Surrogate-model predictions

At the ML-estimated HSE06 level, the In_Zn-Na_i complex in zinc-blende ZnS in F-43m (remark: shallow levels aren't counted) shows a +2/+1 charge-state transition energy above the VBM of 2.71 eV.
According to ML-predicted HSE06, a complex of scandium replacing a silicon atom and zinc at a silicon site in orthorhombic Si2N2O (remark: shallow levels aren't counted) has an energy of the 0/-1 transition above the valence band top of 1.14 eV.